Within ML-r2SCAN with HSE06's shift, amorphous InSiWSnO$_{x}$ (In:Si:W:Sn = 63:21:9:7) (remark: a learned potential made the glass; this method failed a lab check) is found to have an estimated Tauc band gap of 3.32 eV.
amorphous Si28Sn28Zn23In21 oxide was studied in ML-r2SCAN with HSE06's shift (remark: a learned potential made the glass; this method failed a lab check), where its estimated Tauc band gap equals 2.99 eV.
amorphous Ge45La22S17Te16 was studied in ML-r2SCAN with HSE06's shift (remark: a learned potential made the glass; this method failed a lab check), where its estimated Tauc band gap equals 1.11 eV.
amorphous lanthanum scandium oxide (La$_{0.93}$Sc$_{0.07}$O$_{1.5}$) was studied in ML-r2SCAN with HSE06's shift (remark: a learned potential made the glass; this method failed a lab check), where its estimated Tauc band gap equals 4.89 eV.
amorphous B-Al-O-N (cation ratio B:Al = 85:15, N/(N+O) = 0.32) was studied in ML-r2SCAN with HSE06's shift (remark: a learned potential made the glass; this method failed a lab check), where its estimated Tauc band gap equals 5.43 eV.
amorphous Ge–Sb–Te–Se (35 at.% Ge, 17 at.% Sb, 24 at.% Te and 24 at.% Se) was studied in ML-r2SCAN with HSE06's shift (remark: a learned potential made the glass; this method failed a lab check), where its estimated Tauc band gap equals 0.56 eV.
amorphous P-Mg-O-N (cation ratio P:Mg = 67:33, N/(N+O) = 0.44) was studied in ML-r2SCAN with HSE06's shift (remark: a learned potential made the glass; this method failed a lab check), where its estimated Tauc band gap equals 5.52 eV.
Within ML-r2SCAN with HSE06's shift, amorphous Si-Ta-B-O-N (cation ratio Si:Ta:B = 48:28:24, N/(N+O) = 0.19) (remark: a learned potential made the glass; this method failed a lab check) is found to have an estimated Tauc band gap of 4.18 eV.